Surrogate-model predictions.

ML-r2SCAN meta-GGA run on AuNiZn₄V₄ in No. 115 finished: heat of formation = -0.12 eV atom⁻¹
ML-r2SCAN+rVV10 run on K2CdGeSe4 in P-1 finished: valence-band hole effective mass = 1.46 m_e
an ML model of a dielectric-dependent hybrid + spin-orbit coupling run on BaTiO₃/BaHf₀.₅Ti₀.₅O₃ heterojunction, strained to Ba₀.₅Ca₀.₅TiO₃ (001) (remark: this method failed a lab check) finished: ΔEc (BaHf₀.₅Ti₀.₅O₃ relative to BaTiO₃) = 0.64 eV
ML-r2SCAN with HSE06's shift run on amorphous Si58Ge28Fe14 oxide (remark: a learned potential made the glass; this method failed a lab check) finished: estimated Tauc optical gap = 5.34 eV
ML-r2SCAN+rVV10 run on MoCs₂O₄ in No. 12 finished: modulus of rigidity (G) = 9.7 GPa
ML-r2SCAN meta-GGA run on MoZnO₄ in No. 2, Mo–Zn antisite pair, charge: 0 finished: close anti-site pair energy = 4.08 eV
ML-r2SCAN meta-GGA run on Sr2ScZn3Sn4 in P-4m2 finished: unscreened plasma frequency = 4.00 eV
ML-DFT (PBEsol) run on ScNbFeAl3 in P4332 finished: bulk resistivity at room temperature = 75 micro-ohm cm
ML-r2SCAN with hybrid band edges run on amorphous Al0.7Y0.3O1.5 on GaP (remark: a learned potential made the glass; this method failed a lab check) finished: electron barrier height = 1.65 eV
ML-r2SCAN meta-GGA run on Hg-doped Cu at 450 K finished: grain boundary segregation free energy = -0.54 eV
ML-r2SCAN meta-GGA run on ThY₂SiON₄ in No. 140, point defect V_O⁰, O-rich conditions finished: ΔEf = 6.75 eV
ML-r2SCAN meta-GGA run on Hf₂YRb₂O₂N₃ in No. 166 finished: B0 = 126 GPa
ML-r2SCAN meta-GGA run on SnK₄Ge₃As₄ in No. 62, evaluated at temperature T = 300 K finished: kL (no isotope scattering) = 0.54 W/(m K)
ML-r2SCAN+rVV10 run on amorphous Cu95Mg5 oxide (remark: a learned potential made the glass) finished: density (d) = 5.54 g/cc
ML-HSE06 hybrid DFT run on MgBa₂N₂ in No. 36, point defect Cr_N (remark: further charges may be stable) finished: ε(0/+) − Ev = 1.19 eV
ML-HSE06 hybrid DFT run on Mo₂ThO₆ in No. 62 finished: high-frequency dielectric constant = 6.22
ML-r2SCAN meta-GGA run on Sn₂Ag₂In₈Ca₃Ba₃ in No. 194 finished: unscreened plasma frequency = 1.92 eV
ML-HSE06 hybrid DFT run on CdMg₅Se₆ in No. 12, (111)-oriented surface, from the bulk band edges finished: ionisation energy = 5.57 eV
ML-r2SCAN+D3 run on melt-quenched amorphous Te₀.₄₂Ge₀.₄Se₀.₁₂Si₀.₀₆ (remark: a learned potential made the glass) finished: estimated bandgap without tail states = 1.09 eV
ML-r2SCAN meta-GGA run on Ba₂SiO₄ in No. 2, evaluated at temperature T = 300 K finished: kL (no isotope scattering) = 0.97 W/(m K)
ML-HSE06 hybrid DFT run on BiLa₈Se₇ in No. 225 finished: estimated electronic band gap = 0.00 eV
ML-r2SCAN meta-GGA run on Ag₃Y₂ in No. 7 finished: B0 = 73 GPa
ML-r2SCAN with HSE06's shift run on melt-quenched amorphous Si₀.₈₄Zr₀.₀₉B₀.₀₇Ox (remark: a learned potential made the glass; this method failed a lab check) finished: estimated Tauc optical gap = 6.31 eV
ML-r2SCAN+rVV10 with HSE06 band edges run on ZrNi₃(101̄0) [P6₃/mmc]/PbZrO₃(001) [Pbam] stack (remark: this method failed a lab check) finished: electron barrier height = 0.59 eV
ML-r2SCAN meta-GGA run on Ta-doped Al at 550 K finished: grain boundary segregation free energy = -0.32 eV
ML-r2SCAN meta-GGA run on TiN₄Al₈ in No. 139 finished: modulus of rigidity (G) = 95 GPa
ML-r2SCAN+U and HSE06 run on TaU₃Tl₂O₁₂ in No. 2 finished: high-frequency dielectric constant = 4.28
ML-r2SCAN+rVV10 run on PbZn6Cd11Se6S12 in P1 finished: estimated electronic band gap = 1.19 eV
ML-HSE06 hybrid DFT run on Mg₁₄Na₇C₂Cl₄F₃₇ in No. 7 finished: high-frequency dielectric constant = 1.99
ML-r2SCAN+rVV10 run on Nb₆ErRbBr₁₈ in No. 163 finished: modulus of rigidity (G) = 14.5 GPa
ML-r2SCAN meta-GGA run on Pd₈Zr₄NO₃ in No. 5 finished: bulk resistivity at room temperature = 53 micro-ohm cm
ML-HSE06 + spin-orbit coupling run on In₀.₀₆₂₅Al₀.₈₇₅Ga₀.₀₆₂₅N/In₀.₃₇₅Al₀.₆₂₅N heterojunction, strained to ZnO (0001) (remark: this method failed a lab check) finished: ΔEv (In₀.₀₆₂₅Al₀.₈₇₅Ga₀.₀₆₂₅N relative to In₀.₃₇₅Al₀.₆₂₅N) = -0.40 eV